Rough figures, taken from calculations and perturbed at random

diamond cubic Si in Fd-3m, B at a site normally held by Si adjacent to an interstitial Ni atom; approximate HSE06; energy released by the reaction B_Si(-1) + Ni_i(0) + h⁺ → B_Si–Ni_i(0) 0.44 eV